NaLiBa<sub>2</sub>B<sub>2</sub>Se<sub>6</sub> in P2<sub>1</sub>/c, temperature: 300 | ML-r²SCAN | average LTC at room temperature excluding isotope scattering, from r2SCAN Boltzmann transport calculations: 0.45 W m⁻¹ K⁻¹
Y<sub>2</sub>SiO<sub>5</sub>(20-1) grown on Cs<sub>2</sub>S<sub>3</sub>(010) | ML-r2SCAN+rVV10 (remark: this method failed a lab check) | ideal work of separation: 0.63 J/m²
RhCN2 in Pmn21, (101) surface | ML-r²SCAN | surface energy per unit area: 0.69 J/m²
solid solution of titanium in platinum at a temperature of 750 K | ML-r²SCAN | ΔG<sub>seg</sub> at grain boundaries: 0.03 eV
SnTa<sub>2</sub>O<sub>6</sub> in Pnma | ML-r²SCAN | bulk modulus K: 103 GPa
glassy Ge-Se-As (41 at.% Se and 18 at.% As, balance Ge) | ML-r2SCAN+D3 (remark: a learned potential made the glass) | ΔE<sub>f</sub>: -0.06 eV/atom
W(110)/N-ended ε-Fe2N-type Ta<sub>2</sub>N(0001) stack | ML-r2SCAN+rVV10 (remark: this method failed a lab check) | ideal work of separation: 4.17 J/m²
La<sub>6</sub>In<sub>11</sub>Cu<sub>6</sub>Pd<sub>3</sub> in P-1 | ML-r²SCAN | bulk resistivity at room temperature: 66 μΩ cm
HfZrFe<sub>4</sub>Si<sub>2</sub> in P4/mmm | ML-r²SCAN | bulk modulus K: 223 GPa
NaBi in Fm-3m | ML-PBEsol + spin-orbit coupling | bulk resistivity at room temperature: 28.9 μΩ cm
Sr<sub>6</sub>Y<sub>2</sub>Al<sub>4</sub>O<sub>15</sub> in C2, N atom occupying an O lattice site | ML-r2SCAN with HSE06 band edges (remark: further charges may be stable) | charge-state transition level (0/+1) referenced to the VBM: 1.49 eV
Y<sub>5</sub>ZrNbO<sub>12</sub> in P1, (100) surface, from the bulk band edges | ML-r2SCAN+U | VBM depth below vacuum: 5.23 eV
In<sub>0.3125</sub>Ga<sub>0.6875</sub>As<sub>0.375</sub>Sb<sub>0.625</sub>/AlSb<sub>0.1875</sub>As<sub>0.8125</sub> heterojunction on InAs(001) | ML-HSE06 + spin-orbit coupling (remark: this method failed a lab check) | valence band lineup (In<sub>0.3125</sub>Ga<sub>0.6875</sub>As<sub>0.375</sub>Sb<sub>0.625</sub> measured from AlAs<sub>0.8125</sub>Sb<sub>0.1875</sub>): 0.53 eV
Rh<sub>4</sub>Pd<sub>4</sub>Zn<sub>6</sub>Te in P4mm | ML-r²SCAN | shear modulus: 58 GPa
Sr<sub>3</sub>CeTh<sub>2</sub>Sb<sub>6</sub> in C2/c | ML-r²SCAN | m<sub>h</sub>: 0.84 m_e
AgCd2InSe4 in C2, Cd on Ag's site | ML-r2SCAN+rVV10 with HSE06 band edges (remark: further charges may be stable) | charge-state transition level (0/+1) referenced to the VBM: 1.11 eV
EuCu2O2 in I41/amd, O vacancy | ML-DD-RSH-CAM (remark: further charges may be stable) | charge-state transition level (0/+1) referenced to the VBM: 1.03 eV
Ag(001) on LiF(110) (rock salt structure) | ML-r2SCAN+rVV10 (remark: this method failed a lab check) | ideal work of separation: 0.48 J/m²
SrCa<sub>3</sub>Se<sub>4</sub> in Pban | ML-r2SCAN+rVV10 | effective mass of electrons: 0.43 m_e
Gd<sub>2</sub>Ti<sub>2</sub>Te<sub>7</sub> in C2/m, (11-1) surface | ML-r²SCAN | surface energy per unit area: 0.25 J/m²
In<sub>0.1875</sub>Ga<sub>0.8125</sub>P<sub>0.8125</sub>Sb<sub>0.1875</sub>/Ge<sub>0.46875</sub>Si<sub>0.53125</sub> heterojunction on In<sub>0.96</sub>Ga<sub>0.04</sub>P(001) | ML-HSE06 + spin-orbit coupling (remark: this method failed a lab check) | conduction band lineup (Si<sub>0.53125</sub>Ge<sub>0.46875</sub> measured from In<sub>0.1875</sub>Ga<sub>0.8125</sub>P<sub>0.8125</sub>Sb<sub>0.1875</sub>): -0.49 eV
SrAg<sub>2</sub>SnSe<sub>2</sub>O<sub>2</sub> in C2/m | ML-r2SCAN and r2SCAN+rVV10 | low-frequency dielectric constant: 17.8
HfSe<sub>2</sub>(0001)/ZnGeP<sub>2</sub>(110) | ML-r2SCAN+rVV10 with HSE06 band edges | valence band lineup (HfSe<sub>2</sub> measured from ZnGeP<sub>2</sub>): -0.22 eV
Cs<sub>5</sub>AgBr<sub>4</sub> in I4/mmm | ML-r2SCAN+rVV10 | estimated bandgap energy: 1.46 eV